# Properties predicted by machine learning for materials that may not exist (not first-principles results)

With ML-r2SCAN with HSE06 band edges, we obtain for Mg on Sc's site in Sr2ScGaS5 in Cmc21 (in the growth that favours it most) (remark: further charges may be stable) an energy of defect formation with the Fermi level at the gap centre of 0.1 eV.
With ML-r2SCAN with HSE06 band edges, we obtain for Eu_Hg in ordered Hg0.5Zn0.5S in P-4m2 (at the allowed chemical potentials that minimize its formation energy) (remark: further charges may be stable) an energy of defect formation with the Fermi level at the gap centre of 1.1 eV.
Calculations on C_N in gallium nitride in P63mc (at the allowed chemical potentials that minimize its formation energy) with ML-r2SCAN with HSE06 band edges (remark: further charges may be stable) yield an energy of defect formation with the Fermi level at the gap centre of 1.9 eV.
With ML-r2SCAN with HSE06 band edges, we obtain for F_i in SrCuTeF in P4/nmm (at the allowed chemical potentials that minimize its formation energy) (remark: further charges may be stable) an energy of defect formation with the Fermi level at the gap centre of 0.8 eV.
Calculations on Ni_Sr in Sr6Y2Ga4O15 in C2 (at the allowed chemical potentials that minimize its formation energy) with ML-r2SCAN with HSE06 band edges (remark: further charges may be stable) yield an energy of defect formation with the Fermi level at the gap centre of 1.6 eV.
With ML-r2SCAN with HSE06 band edges, we obtain for H_i in c-boron nitride (at the allowed chemical potentials that minimize its formation energy) (remark: further charges may be stable) an energy of defect formation with the Fermi level at the gap centre of 5.0 eV.
With ML-r2SCAN with HSE06 band edges, we obtain for Cu_Ba in barium titanate in C2221 (at the allowed chemical potentials that minimize its formation energy) (remark: further charges may be stable) an energy of defect formation with the Fermi level at the gap centre of 1.9 eV.
Calculations on interstitial Fe in Al2SiO5 in P-1 with an ML model of the study of a defect (r2SCAN, against HSE06's band edges) (remark: further charges may be stable) yield a defect formation energy at mid-gap under the most favorable growth conditions of 4.6 eV.
With ML-r2SCAN with HSE06 band edges, we obtain for Pd on Er's site in ErMoO4Cl in C2/m (in the growth that favours it most) (remark: further charges may be stable) an energy of defect formation with the Fermi level at the gap centre of 2.4 eV.
With ML-r2SCAN+rVV10 with HSE06 band edges, we obtain for v_Zr in Zr2SeO3 in C2/m (at the allowed chemical potentials that minimize its formation energy) (remark: further charges may be stable) an energy of defect formation with the Fermi level at the gap centre of 3.4 eV.
With ML-r2SCAN with HSE06 band edges, we obtain for O_i in lanthanum scandate in Pnma (at the allowed chemical potentials that minimize its formation energy) (remark: further charges may be stable) an energy of defect formation with the Fermi level at the gap centre of 1.4 eV.
With ML-r2SCAN with HSE06 band edges, we obtain for Er_Dy in DyPS4 in I41/acd (at the allowed chemical potentials that minimize its formation energy) (remark: further charges may be stable) an energy of defect formation with the Fermi level at the gap centre of 0.0 eV.
Calculations on Te_Na in NaLa5Te8 in R3m (at the allowed chemical potentials that minimize its formation energy) with ML-r2SCAN+rVV10 with HSE06 band edges (remark: further charges may be stable) yield an energy of defect formation with the Fermi level at the gap centre of 1.0 eV.
Calculations on Ho_Ti in Ho2Ti4O11 in C2/c (at the allowed chemical potentials that minimize its formation energy) with ML-r2SCAN with HSE06 band edges (remark: further charges may be stable) yield an energy of defect formation with the Fermi level at the gap centre of 1.3 eV.
Calculations on H_i in ordered CdSe0.25S0.75 in Pmn21 with an ML model of the study of a defect (r2SCAN, against HSE06's band edges) (remark: further charges may be stable) yield a defect formation energy at mid-gap under the most favorable growth conditions of 1.2 eV.
Calculations on v_Te in InTeF in P4/nmm (at the allowed chemical potentials that minimize its formation energy) with ML-r2SCAN with HSE06 band edges (remark: further charges may be stable) yield an energy of defect formation with the Fermi level at the gap centre of 0.9 eV.
With an ML model of the study of a defect (r2SCAN, against HSE06's band edges), we obtain for S_i in AgCu4I5 in I-4 (remark: further charges may be stable) a defect formation energy at mid-gap under the most favorable growth conditions of 1.8 eV.
With ML-r2SCAN+rVV10 with HSE06 band edges, we obtain for Ca on Hg's site in HgZnSe2 in Pna21 (in the growth that favours it most) (remark: further charges may be stable) an energy of defect formation with the Fermi level at the gap centre of 0.7 eV.
With ML-r2SCAN with HSE06 band edges, we obtain for H_i in BaGa(AlO3)F2 in P63/m (at the allowed chemical potentials that minimize its formation energy) (remark: further charges may be stable) an energy of defect formation with the Fermi level at the gap centre of 1.2 eV.
Calculations on H_i in cobalt pyrovanadate in C2/c with an ML model of the study of a defect (r2SCAN, against HSE06's band edges) (remark: further charges may be stable) yield a defect formation energy at mid-gap under the most favorable growth conditions of 0.3 eV.
Calculations on Br_O in Ca6Ge2O in Fm-3m (at the allowed chemical potentials that minimize its formation energy) with ML-r2SCAN with HSE06 band edges (remark: further charges may be stable) yield an energy of defect formation with the Fermi level at the gap centre of 1.3 eV.
Calculations on Cu_S in copper germanium sulfide in Cmc21 (at the allowed chemical potentials that minimize its formation energy) with ML-r2SCAN with HSE06 band edges (remark: further charges may be stable) yield an energy of defect formation with the Fermi level at the gap centre of 1.4 eV.
With an ML model of the study of a defect (r2SCAN, against HSE06's band edges), we obtain for Cl on O's site in SrTiO3 in Pm-3m (remark: further charges may be stable) a defect formation energy at mid-gap under the most favorable growth conditions of 0.9 eV.
Calculations on La on K's site in KAsF6 in R-3m (in the growth that favours it most) with ML-r2SCAN with HSE06 band edges (remark: further charges may be stable) yield an energy of defect formation with the Fermi level at the gap centre of 0.4 eV.